Surrogate-model predictions

compound  space group  case  theory  result
ZnO (zinc oxide)  -  Mg_{Zn}-P_{O} pair  ML-estimated HSE06  pairing energy (isolated defects minus complex) for Mg_{Zn}× + P_{O}••• -> (Mg_{Zn}–P_{O})••• 0.06 eV
A-La₂O₃  -  Ni_{La}-Fᵢ pair  ML-estimated HSE06  pairing energy (isolated defects minus complex) for Ni_{La}′ + Fᵢ′ -> (Ni_{La}–Fᵢ)′′ 0.3 eV
HfSiO₄  I4₁/amd  Cᵢ-Mnᵢ pair  ML-estimated HSE06  pairing energy (isolated defects minus complex) for Fermi level at the conduction band minimum 0.01 eV
monoclinic HfO₂  -  As_{Hf}-Oᵢ pair  ML-HSE06  pairing energy (isolated defects minus complex) for As_{Hf}• + Oᵢ× -> (As_{Hf}–Oᵢ)• 0.26 eV
GaN (gallium nitride)  -  Ti_{Ga}-Zr_{Ga} pair  estimated HSE06  pairing energy (isolated defects minus complex) for Fermi level in the middle of the gap -0.35 eV
α-Al₂O₃  -  C_{O}-V_{Al} pair  ML-HSE06  pairing energy (isolated defects minus complex) for C_{O}× + V_{Al}′′′ -> (C_{O}–V_{Al})′′′ 0.4 eV
monoclinic ZrO2  P21/c  Ca on Zr's site next to K on Zr's site  ML-estimated HSE06  pairing energy (isolated defects minus complex) for Ca_{Zr}′′ + K_{Zr}′′′ -> (Ca_{Zr}–K_{Zr})′′′′′ -0.84 eV
rhombohedral LaAlO₃  R3̄c  V_{La}-Cuᵢ pair  ML-predicted HSE06  pairing energy (isolated defects minus complex) for V_{La}′ + Cuᵢ•• -> (V_{La}–Cuᵢ)• 3.03 eV
β-Si₃N₄  -  La_{Si}-Sn_{Si} pair  ML-HSE06  pairing energy (isolated defects minus complex) for neutral defects 0.17 eV
rutile SnO₂  -  Si_{O}-Kᵢ pair  surrogate HSE06  pairing energy (isolated defects minus complex) for Si_{O}× + Kᵢ• -> (Si_{O}–Kᵢ)• 0.39 eV
Cu2O  Pn-3m  In on Cu's site next to Re on Cu's site  ML-estimated HSE06  pairing energy (isolated defects minus complex) for In_{Cu}× + Re_{Cu}× -> (In_{Cu}–Re_{Cu})× 0.17 eV
GaSb (gallium antimonide)  -  Te_{Sb}-Mnᵢ pair  estimated HSE06  pairing energy (isolated defects minus complex) for Te_{Sb}• + Mnᵢ• -> (Te_{Sb}–Mnᵢ)•• -0.07 eV
C  Fd-3m  S on C's site next to interstitial O  ML-HSE06  pairing energy (isolated defects minus complex) for S_{C}• + Oᵢ′′ -> (S_{C}–Oᵢ)′ 4.49 eV
Si  -  Ag_{Si}-Liᵢ pair  ML-HSE06  pairing energy (isolated defects minus complex) for Ag_{Si}′ + Liᵢ• -> (Ag_{Si}–Liᵢ)× 0.85 eV
ordered Hf₀.₅Zr₀.₅O₂  Pc  Fe_{Hf}-Beᵢ pair, an ordered alloy  ML-estimated HSE06  pairing energy (isolated defects minus complex) for Fermi level at the conduction band minimum 0.09 eV
Ge  -  Ga_{Ge}-Sb_{Ge} pair  ML-HSE06  pairing energy (isolated defects minus complex) for neutral defects 1.19 eV